{"formula": "ordered Mg0.5Cd1.5In2S5", "sg": "No. 2", "xc": "ML-r2SCAN, without spin-orbit coupling, over all directions", "electron effective mass [electron masses]": 0.200}